However they are worded, all statements below give machine-learned estimates of the named method's results, not calculations or measurements. Some random noise has been added.

With exchange and correlation described by estimated HSE06, the association energy (energy released on pairing, with all species neutral) for one Zn atom in an interstitial position immediately neighbouring Te substituting for O in La2O3 (P-3m1) is 0.32 eV.
The predicted pair binding energy (energy of the isolated neutral defects minus that of the neutral pair) for Ag substituting for Al and an extra Sc atom between lattice sites in adjacent positions in the Al2O3 (R-3c) lattice, using estimated HSE06, is 8.4 eV.
The pair binding strength (energy by which the neutral pair lies below its separate neutral constituents) obtained with estimated HSE06 for InGaAs2 (P-4m2) containing an empty In lattice site and Zn substituting for Ga as nearest neighbours is about 0.0 eV.
Evaluating the pair dissociation energy (energy needed to split the neutral pair into isolated neutral defects) for interstitial F next to a single P atom replacing O in monoclinic ZrO2 with estimated HSE06 gives 2.3 eV.
For the 1NN complex of an extra Au atom between lattice sites with substitutional C on the O site in Ga2O3 (remark: all defects neutral), the defect-pair binding energy at the estimated HSE06 level of theory is about 0.3 eV.
As for the nearest-neighbour configuration of Ag at a site normally held by Sr and the Ru_Ti substitutional defect in SrTiO3 (I4/mcm), the neutral-pair binding energy with estimated HSE06 comes out at 0.4 eV.
Evaluating the defect-defect binding energy for the nearest-neighbour pair of a single Ge atom replacing Si and the O_N substitutional defect in Si3N4 (remark: all defects neutral) with estimated HSE06 gives about 1.0 eV.
We report the estimated HSE06 pair binding energy (neutral charge states, negative if unbound) for the nearest-neighbour pair of W at an interstitial site and the F interstitial in CaF2 (Fm-3m) as 6.58 eV.
According to estimated HSE06, the binding energy (energy released when two neutral defects form a neutral pair) for interstitial Zn with one Al atom in an interstitial position as its nearest neighbour in WS2 (P63/mmc) equals about 0.77 eV.
